# Output of a DFT surrogate for real and hypothetical materials

| Formula | Space group | Functional | Remark | Top optical phonon [cm⁻¹] |
|---|---|---|---|---|
| Fe2SbTe2S | F-43m | ML-DFT (r2SCAN) | without LO-TO splitting | 317 |
| intermetallic CaV13Ga3Sn2 | P21/c | ML-DFT (r2SCAN) | without LO-TO splitting | 323 |